Rough figures, taken from calculations and perturbed at random

monoclinic ZrO2 (space group P21/c), Y on Zr's site by approximate HSE06 hybrid DFT => acceptor ionization energy (0/-) -0.05 eV
GaN, complex formed by iron incorporated on the gallium sublattice and boron incorporated on the gallium sublattice by approximate HSE06 hybrid DFT => ε(+/0) − Ev 0.28 eV
m-HfO2, complex formed by scandium incorporated on the hafnium sublattice and sulfur incorporated on the oxygen sublattice by approximate HSE06 hybrid DFT (remark: a level of S_O–Sc_Hf may be missing) => complex binding energy for (S_{O}–Sc_{Hf})^{-} formed from S_{O}^{0} + Sc_{Hf}^{-} (> 0 is attractive) 0.67 eV
alpha-quartz SiO2 (space group P3221), Al on Si's site next to S on O's site by approximate HSE06 hybrid DFT => ε(+/0) − Ev 2.16 eV
4H-SiC, complex formed by the hydrogen interstitial and magnesium incorporated on the silicon sublattice by approximate HSE06 hybrid DFT => complex binding energy for (Mg_{Si}–H_{i})^{+} formed from Mg_{Si}^{0} + H_{i}^{+} (> 0 is attractive) 1.53 eV
AlN, complex formed by interstitial nitrogen and zirconium incorporated on the aluminum sublattice by approximate HSE06 hybrid DFT => complex binding energy for p-type limit, EF = Ev (> 0 is attractive) -1.32 eV
alpha-Al2O3 (space group R-3c, #167), complex formed by the hydrogen interstitial and fluorine incorporated on the oxygen sublattice by approximate HSE06 hybrid DFT => complex binding energy for (F_{O}–H_{i})^{2+} formed from F_{O}^{+} + H_{i}^{+} (> 0 is attractive) -0.42 eV
zinc-blende GaAs (space group F-43m), N on As's site next to a vacancy of Ga by approximate HSE06 hybrid DFT (remark: v_Ga can rearrange into a lower defect) => complex binding energy for (N_{As}–V_{Ga})^{2-} formed from N_{As}^{0} + V_{Ga}^{2-} (> 0 is attractive) 0.57 eV
ordered Hf0.5Zr0.5O2 (space group Pc, #7), complex formed by titanium incorporated on the hafnium sublattice and lanthanum incorporated on the hafnium sublattice, alloy with ordered site occupancy by approximate HSE06 hybrid DFT (remark: the host may rearrange around La_Hf–Ti_Hf(+2); the host may rearrange around La_Hf(+1)) => complex binding energy for (La_{Hf}–Ti_{Hf})^{2+} formed from La_{Hf}^{+} + Ti_{Hf}^{+} (> 0 is attractive) 0.32 eV
Ga2O3 (space group C2/m, #12), migration of the Hf_{Ga}–V_{Ga} pair, β-phase, q=-2 by approximate r2SCAN meta-GGA (remark: r2SCAN's barrier changed by -0.35 eV from the smaller supercell to the larger, so it may not be converged in the cell's size) => migration barrier Em in the [0 1 0] direction 2.45 eV
beta-Si3N4, complex formed by carbon incorporated on the nitrogen sublattice and boron incorporated on the silicon sublattice by approximate HSE06 hybrid DFT => ε(-/2-) − Ev 2.56 eV
Si, complex formed by the nickel interstitial and substitutional selenium by approximate HSE06 hybrid DFT => complex binding energy for (Se_{Si}–Ni_{i})^{0} formed from Se_{Si}^{0} + Ni_{i}^{0} (> 0 is attractive) 0.26 eV
diamond (C), complex formed by substitutional tin and substitutional sulfur by approximate HSE06 hybrid DFT (remark: S_C–Sn_C(-1) has rearranged away from the named sites; the host may rearrange around S_C–Sn_C(-1); S_C–Sn_C(-1) may not be converged; S_C–Sn_C(-2) has rearranged away from the named sites; the host may rearrange around S_C–Sn_C(-2); S_C–Sn_C(-2) may not be converged) => ε(-/2-) − Ev 5.48 eV
ZrSiO4 (space group I41/amd, #141), diffusion of interstitial carbon, zircon-type, q=+4 by approximate HSE06 hybrid DFT => migration barrier Em in the [0 0 1] direction 1.98 eV
InGaZnO4 (space group P2/m), Li on Zn's site next to a vacancy of Ga, an ordered alloy by approximate HSE06 hybrid DFT (remark: Li_Zn–v_Ga(-3) can rearrange into a lower defect; Li_Zn–v_Ga can rearrange into a lower defect; v_Ga(-2) can rearrange into a lower defect; v_Ga can rearrange into a lower defect) => complex binding energy for (Li_{Zn}–V_{Ga})^{3-} formed from Li_{Zn}^{-} + V_{Ga}^{2-} (> 0 is attractive) -0.62 eV